According to ML-r2SCAN+rVV10, Sr2YInTe5 (space group Cmc21, #36) has a m_h of 0.73 m_e.
At the ML-r²SCAN level, K2RbGdF6 (space group Fm-3m) shows a m_h of 7.9 m_e.